Machine-learning estimates, not calculations

{"compound": "α-quartz SiO2", "system": "As at a Si site paired with interstitial Cu", "method": "ML-predicted HSE06", "binding energy (positive if they attract) (As_Si(-1) + Cu_i(-1) → As_Si–Cu_i(-2)) [eV]": 0.26}
{"compound": "anatase TiO2", "system": "Li on the Ti site paired with interstitial Be", "method": "ML-predicted HSE06", "remark": "shallow levels aren't counted", "+1/-1 level, VBM-referenced [eV]": 1.29}
{"compound": "cubic Y2O3", "system": "carbon at an yttrium site next to a Cu_i interstitial", "method": "surrogate HSE06", "remark": "shallow levels aren't counted", "thermodynamic +4/+3 level above the valence band [eV]": 0.26}
{"compound": "tetragonal SrTiO3", "system": "aluminum substituting for strontium next to a hydrogen atom at an interstitial site", "method": "surrogate HSE06", "binding energy (Fermi level at mid-gap) [eV]": 0.37}